Rough figures, taken from calculations and perturbed at random.

The approximate HSE06 hybrid DFT data give the segregation energy from bulk Ge for boron replacing germanium or silicon at the interface of Si0.5Ge0.5 grown on (001)-oriented germanium (1.55×10¹⁴ per cm²) (remark: the alloy is an ordered stand-in) as about 0.1 eV.
For reference, the approximate r2SCAN meta-GGA ΔE_seg (In0.5Al0.5As bulk → interface) for the C-on-As or C-on-P substitutional defect at the interface of In0.5Al0.5As on (001) InP (0.72×10¹⁴ per cm²) is about 0.14 eV.
The segregation energy from bulk Si for the Si0.75Ge0.25/Si(110) heterostructure with an interfacial Ge or Si atom replaced by Al (1.19×10¹⁴ per cm²) (remark: the alloy is an ordered stand-in), according to approximate r2SCAN meta-GGA, is -0.18 eV.
According to approximate r2SCAN meta-GGA, the ΔE_seg (GaAs bulk → interface) for the Sn-on-Al or Sn-on-Ga substitutional defect at the interface of AlAs on (001) GaAs (1.56×10¹⁴ per cm²) equals -0.10 eV.
The short answer is that the approximate r2SCAN meta-GGA ΔE_seg (Si0.5Ge0.5 bulk → interface) for the Si0.5Ge0.5/Si(111) heterostructure with an interfacial Ge or Si atom replaced by Sn (0.65×10¹⁴ per cm²) (remark: the alloy is an ordered stand-in) is -0.1 eV.
As for the Al-on-Ga or Al-on-In substitutional defect at the interface of In0.25Ga0.75N on (0001) GaN (0.71×10¹⁴ per cm²), the ΔE_seg (In0.25Ga0.75N bulk → interface) with approximate r2SCAN meta-GGA comes out at about -0.1 eV.
In approximate HSE06 hybrid DFT, the segregation energy from bulk Si associated with the Si0.5Ge0.5/Si(001) heterostructure with an interfacial Ge or Si atom replaced by Se (1.69×10¹⁴ per cm²) (remark: the alloy is an ordered stand-in) is about -0.04 eV.
For Se in place of As at the interface of Al0.5Ga0.5As on GaAs(001) (0.78×10¹⁴ per cm²), the ΔE_seg (GaAs bulk → interface) at the approximate r2SCAN meta-GGA level of theory is about -0.1 eV.
